Hf1 N6 Re2 W1 in Cmcm / ML-HSE / estimated energy gap 0.5 eV
single-layer GaSe in contact with Pd(110) / ML-r²SCAN+rVV10 with HSE06 band edges (remark: this method failed a lab check) / electron barrier height 1.2 eV
Bi3 Mg6 Sb1 in R-3, Sb vacancy / ML-r²SCAN+rVV10 with HSE06 band edges (remark: further charges may be stable) / acceptor level (0/-) above Ev 0.9 eV
interface of InGaSb (In fraction 0.1875) with In0.4375Ga0.5625As0.25P0.75, (001) orientation, at the in-plane lattice constant of InP / ML-HSE06 + spin-orbit coupling (remark: this method failed a lab check) / valence band offset ΔEv (positive if lower in In0.4375Ga0.5625As0.25P0.75) 1.1 eV
CuSc5Se8 in F-43m / ML-r²SCAN / ε∞ (r2SCAN) 8
As1 Sc3 Se3(1 0 0) surface in P4/mmm / ML-r²SCAN / WF 4.7 eV
MgAs in Pbca, (001) surface, from the bulk band edges / ML-HSE / ionization energy 4.8 eV
amorphous Cu75Hf15Si10 oxide / ML-r²SCAN+rVV10 (remark: a learned potential made the glass) / mass density (ρ) 6.1 g/cm³
KBiP2S6 in P21, (10-1) surface, from the bulk band edges / ML-HSE / ionization energy 6.5 eV
Ga1 Ge1 Tc9 Te1 in Pmm2 / ML-r²SCAN / estimated energy gap 0.0 eV
Ir3Rh/amorphous HfO2 interface / ML-r²SCAN (remark: a learned potential made the glass) / ideal work of separation with unrelaxed surfaces 1.8 J/m^2
Na2AlScO4 in C2/m / ML-r²SCAN / mean κ_lat at 300 K with no phonon–isotope scattering (r2SCAN phonon BTE) 10 W/(m K)
Co2 F8 Ga1 Na1 in Cmmm / ML-r²SCAN+U / E_f -2.7 eV/atom
orthorhombic Ca2Ge(011)/cubic HfO2(110) junction / ML-r²SCAN+rVV10 (remark: this method failed a lab check) / work of interfacial separation 1.6 J/m^2
interface of AlGaP (Al fraction 0.0625) with AlGaAs (Al fraction 0.5), (001) orientation, at the in-plane lattice constant of GaAs / ML-HSE06 + spin-orbit coupling (remark: this method failed a lab check) / conduction band offset ΔEc (positive if lower in Al0.0625Ga0.9375P) 0.4 eV
SnSe(010) [Cmcm]/hexagonal SrCuAs(10-12) interface, lattice match 3 / ML-r²SCAN+rVV10 with HSE06 band edges / valence band offset ΔEv (positive if lower in SrCuAs) -0.6 eV
amorphous gallium-germanium-arsenic-sulfur (5 at.% Ga, 33 at.% Ge, 26 at.% As and 36 at.% S) / ML-r²SCAN with HSE06's shift (remark: a learned potential made the glass; this method failed a lab check) / estimated Eg (Tauc) 0.9 eV
Pt3Nb/amorphous Al2O3 interface / ML-r²SCAN (remark: a learned potential made the glass) / ideal work of separation with unrelaxed surfaces 1.7 J/m^2
cubic CoSi(111)/tetragonal CuInSe2(103) junction / ML-r²SCAN+rVV10 (remark: this method failed a lab check) / work of interfacial separation 1.9 J/m^2
amorphous Ta56La26Hf18 oxide / ML-r²SCAN+rVV10 (remark: a learned potential made the glass) / mass density (ρ) 7.7 g/cm³
Ga2Mo3O12 (gallium(III) molybdate) in Pbcn, F incorporated on the O sublattice / ML-r²SCAN with HSE06 band edges (remark: further charges may be stable) / acceptor level (0/-) above Ev 5.1 eV
interface of InGaAs (In fraction 0.6875) with Al0.125Ga0.875As0.9375Sb0.0625, (001) orientation, at the in-plane lattice constant of In0.5Al0.5As / ML-HSE06 + spin-orbit coupling (remark: this method failed a lab check) / conduction band offset ΔEc (positive if lower in In0.6875Ga0.3125As) 0.4 eV
HoCuP2 in P4/nmm, neutral P vacancy, P-rich / ML-r²SCAN+rVV10 / defect formation energy 1.3 eV
C1 N2 O1 Sr2 in Ibam, interstitial O diffusion, path: the easiest / ML-r²SCAN on a learned potential's paths / E_mig 0.6 eV